Machine-learning estimates, not calculations

crystal; system; functional; remark; result
β-Ga₂O₃; V_Ga–P_O; ML-estimated HSE06; shallow levels aren't counted; transition level above valence band (-2/-4) 3.97 eV
monoclinic ZrO₂; diffusion of interstitial Lu, q = +1; surrogate HSE06; -; migration barrier 2.25 eV